Output of a DFT surrogate for materials that may not exist (not first-principles results):

| crystal | space group | method | remark | result |
|---|---|---|---|---|
| Ba10Y2Al35Ge3 | P-4m2 | ML-DFT-r2SCAN | - | formation energy -0.31 eV per atom |
| amorphous Ga76Sr20Al4 oxynitride with 30% N | - | ML-DFT-HSE06 | a learned potential made the glass | estimated gap with tail states 3.27 eV |
| β-(AlxGa1−x)2O3 (x = 0.625)/β-(AlxGa1−x)2O3 (x = 0.25) heterojunction on a (−201) β-Ga2O3 substrate | - | an ML model of a dielectric-dependent hybrid with spin–orbit coupling | this method failed a lab check | electron barrier from the first layer into the second -0.70 eV |
| YCuB4RuSe9 | P21/m | ML-DFT-r2SCAN | - | shear modulus 40.9 GPa |